Estimated by a model fitted to DFT

[ML-HSE06] monoclinic ZrO2 in P21/c, Ta on Zr's site next to interstitial Be (remark: shallow levels aren't counted): (-1/-2) level measured from the valence band maximum = 5.13 eV
[estimated HSE06] rock-salt MgO, one K atom in an interstitial position immediately neighbouring K at an interstitial site (remark: shallow levels aren't counted): ε(+2/0) above the valence band maximum = 6.48 eV
[estimated HSE06] alpha-Al2O3 in R-3c, N substituting for O paired with Sn at an Al site (remark: shallow levels aren't counted): +2/+1 level, VBM-referenced = 0.86 eV
[estimated HSE06] HfZrO4 in Pc, W substituting for Zr in the first coordination shell of an interstitial Cu atom, an ordered alloy (remark: shallow levels aren't counted): -2/-3 level relative to the VBM = 5.07 eV
[ML-predicted HSE06] monoclinic HfO2, nearest-neighbor pair of an extra, interstitial iron atom and a fluorine atom at an interstitial site (remark: shallow levels aren't counted): transition level above valence band (0/-1) = 3.86 eV
[estimated HSE06] cubic diamond (C), Ga on the C sublattice as a nearest neighbour of one P atom in place of a host C atom (remark: shallow levels aren't counted): thermodynamic charge transition level (+1/0) from the valence band = 0.59 eV
[surrogate HSE06] 4H-SiC, Cl on Si's site next to P on C's site (remark: shallow levels aren't counted): location of ε(+3/+2) above the valence band edge = 0.39 eV
[estimated HSE06] 2H-MoS2 in P63/mmc, Y substituting for Mo next to a Zr_Mo substitution (remark: shallow levels aren't counted): transition level above valence band (-1/-2) = 0.26 eV